Surrogate-model predictions

1. Ge, Zn$_{Ge}$-Te$_{Ge}$: ML-DFT-HSE06 pair binding energy (E$_{F}$ at the CBM, isolated defects minus complex) 1.45 eV
2. MgO (space group Fm-3m), La on Mg's site next to Ti on Mg's site: ML-predicted DFT-HSE06 pair binding energy (E$_{F}$ at the CBM, isolated defects minus complex) 0.46 eV
3. 4H-SiC (space group P63mc), La on C's site next to O on Si's site: surrogate DFT-HSE06 pair binding energy (La$_{C}$ (q = +2) + O$_{Si}$ (q = +1) -> (La$_{C}$–O$_{Si}$) (q = +3), isolated defects minus complex) 2.92 eV
4. alpha-Al$_{2}$O$_{3}$, Re$_{Al}$-Li$_{Al}$: ML-predicted DFT-HSE06 pair binding energy (Li$_{Al}$ (q = -2) + Re$_{Al}$ (q = +1) -> (Li$_{Al}$–Re$_{Al}$) (q = -1), isolated defects minus complex) 1.17 eV
5. hexagonal La2O3 (space group P-3m1), Mn on La's site next to interstitial Cu: surrogate DFT-HSE06 (remark: shallow levels aren't counted) transition level ε(2-/3-) measured from the VBM 4.78 eV
6. c-BN, Zn on B's site next to interstitial Cu: surrogate DFT-HSE06 (remark: shallow levels aren't counted) transition level ε(0/2-) measured down from the CBM 0.34 eV
7. Cu2O (space group Pn-3m), Sb on Cu's site next to a vacancy of Cu: estimated DFT-HSE06 pair binding energy (neutral defects, isolated defects minus complex) 1.79 eV
8. α-quartz SiO$_{2}$, H$_{i}$-P$_{O}$: surrogate DFT-HSE06 pair binding energy (P$_{O}$ (q = +1) + H$_{i}$ (q = +1) -> (P$_{O}$–H$_{i}$) (q = +2), isolated defects minus complex) -0.43 eV